ML-r2SCAN predicts that tetragonal GaPdZr2Ba (#123) has an E_f of -0.4 eV/atom. ML-HSE06 gives Mg7Mn8Ga4O21 (C2/m) an E_f of -2.2 eV/atom.